These calculated values have been blurred a little, so none is exact.

The value we adopt for the approximate r2SCAN (VASP, unrelaxed, k points: 4, spin orbit: False) change in n-type Schottky barrier height of substitutional B on Si site 4 (2 Hf and 4 Si neighbors) in layer 2 of the a-Hf0.50Si0.50/Si interface (sample 3) is 0.26 eV.
Going by approximate hybrid DFT (HSE06), the (0/+) CTL above the VBM for Ag on Si's site in diamond cubic Si (Fd-3m) should be 0.02 eV.
Method: approximate DFT (r2SCAN); property: grain boundary segregation energy per defect; structure: a Σ5(210) grain boundary in Cu with S in hole 1 and S for its roomy atom; value: about -1.6 eV.
When Pt migration by the vacancy mechanism in Al (Fm-3m, fcc, on Al's site, paired with a vacancy of Al) is treated with approximate DFT (r2SCAN), the solute-vacancy binding energy (positive = attractive) is about 0.15 eV.
For F-43m GaP(111)B contacted by Fm-3m Au(111) (remark: this method failed a lab check: a barrier's change between two metals on one substrate), the E_F − E_v at the interface at the approximate r2SCAN+rVV10 with HSE06 band edges level of theory is about 1.27 eV.
Result for diffusion of the Al_Zn-V_Zn complex in S1 Zn1 (F-43m, no. 216, zinc-blende, charge state -1), approximate hybrid DFT (HSE06) level, 3D migration barrier: 1.49 eV.
Approximate hybrid DFT (HSE06) | diffusion of interstitial antimony in O2 Ti1 (P42/mnm, no. 136, rutile, charge state +5) (remark: r2SCAN's barrier changed by -0.58 eV from the smaller supercell to the larger, so it may not be converged in the cell's size) | 2D migration barrier in the (0 0 1) plane | 0.98 eV
For a system consisting of P replacing As at the interface between In0.5Al0.5As and the In0.5Ga0.5As(001) substrate (1.44×10¹⁴ per cm²), the approximate hybrid DFT (HSE06) impurity transfer energy from bulk In0.5Ga0.5As to bulk In0.5Al0.5As is 0.0 eV.
Here the segregation energy from bulk GaAs for substitutional Mg on the Ga or In site at the In0.25Ga0.75As/GaAs(001) heterointerface (1.56×10¹⁴ per cm²) is given by approximate hybrid DFT (HSE06) as about -0.25 eV.
Approximate PBE0 pairing energy (isolated defects minus complex) for (C_O-W_Hf)^× formed from C_O′ + W_Hf^• for the carbon-tungsten pair (C_O–W_Hf) in monoclinic HfO2 (remark: C_O–W_Hf can rearrange into a lower defect): 3.53 eV.
Going by approximate DFT (r2SCAN), the 3D migration barrier for diffusion of interstitial nitrogen in O2 Si1 (P3221, no. 154, α-quartz, charge state -3) (remark: r2SCAN's barrier changed by +0.39 eV from the smaller supercell to the larger, so it may not be converged in the cell's size; In r2SCAN another form that isn't compact lies up to 0.2 eV below the one that the barrier counts from; The lowest form's or the saddle's largest moves, in the smaller cell and then in HSE06, add up to over 0.8 Å, so HSE06's value is less sure) should be about 1.3 eV.
The E_F − E_v at the interface obtained with approximate r2SCAN with HSE06 band edges for a Ru2Si contact on AlN(000-1) (remark: this method failed its lab check) is 3.1 eV.
With the approximate hybrid DFT (HSE06) functional, the pairing energy (isolated defects minus complex) for neutral defects for the fluorine-oxygen pair (F_O–O_i) in ordered Hf0.5Zr0.5O2 (Pc, no. 7, an ordered alloy) (remark: the host may rearrange around F_O–O_i(0)) works out to 2.13 eV.
With exchange and correlation described by approximate DFT (r2SCAN), the free energy of grain boundary segregation for Ga-doped Co at 750 K is about -0.3 eV.
For an In2Se3-tet/Bi2Se3 heterobilayer (remark: unreliable, as it has next to no gap), approximate r2SCAN+rVV10 with HSE06 band edges gives the ΔE_c (top layer relative to the bottom layer) as about 1.37 eV.
Approximate HSE06 + SOC predicts the ΔE_v (first layer relative to the second layer) for Si/Ge on Si0.75Ge0.25(001) to be about -0.97 eV.
